README: all listed values are machine-learned estimates of what the stated method would give and should not be cited as calculations or measurements. Some random noise has been added.

With estimated DFT-HSE06, the full dissociation energy (cost of separating the cluster into a vacancy and individual dopants, all neutral) for a single Sn2Zn2V defect in Ge is 3.51 eV.
For a system consisting of the complex formed when one tantalum atom in an interstitial position joins a complex of one vacancy and three C on adjoining lattice sites in diamond-cubic Ge (Fd-3m), the estimated DFT-HSE06 trapping energy (energy released when the neutral cluster binds one more neutral interstitial) is 5.90 eV.
If you need the E$_{b}$ (positive = bound) for neutral defects for Nb on Ge's site next to interstitial Nb in zinc-blende SiGe (F-43m, an ordered alloy), estimated DFT-HSE06 gives 1.9 eV.
If estimated DFT-HSE06 is used for one copper atom in an interstitial position trapped by a vacancy whose nearest neighbours include three B in diamond-cubic Ge (Fd-3m) (remark: all defects neutral), the resulting stepwise interstitial binding energy is 2.88 eV.
We consider Au_Ge–Co_i in zinc blende Si0.5Ge0.5 (ordered alloy), for which the estimated DFT-HSE06 binding energy for neutral pair from neutral constituents (energy cost of separating the pair) is 1.3 eV.
The estimated DFT-HSE06 number for the binding energy Eb for neutral pair from neutral constituents (isolated defects minus complex) of Mn on Ge's site next to interstitial H in diamond-cubic Ge (Fd-3m) is 1.8 eV.
Going by estimated DFT-HSE06, the E_bind for neutral defects (energy released on pairing) for O_{Si}–Cu_{i} in diamond cubic silicon should be about 1.8 eV.
Method: estimated DFT-HSE06; property: sequential binding energy (energy with which the preformed neutral cluster holds one further neutral interstitial); structure: a monovacancy with two Sn substituted in its first shell in diamond-cubic Ge after capturing gold at an interstitial site; value: 3.65 eV.
Checked the estimated DFT-HSE06 binding energy Eb for neutral defects (positive if bound) for Sc on Si's site next to Te on Si's site in diamond cubic Si (Fd-3m) and got 2.23 eV.
System: La on Ge's site next to Li on Ge's site in zinc-blende SiGe (F-43m, an ordered alloy); functional: estimated DFT-HSE06; E_bind (positive means attraction) for neutral defects: 2.15 eV.
The estimated DFT-HSE06 data give the pair binding energy for neutral defects (positive if bound) for the Cd_Si–Sr_Si center in diamond cubic silicon as about 1.63 eV.
Method: estimated DFT-HSE06; property: binding energy of the added interstitial; structure: an interstitial gold atom bound to the dopant-decorated vacancy ZnV in Si (elemental silicon) (remark: all defects neutral); value: about 5.2 eV.
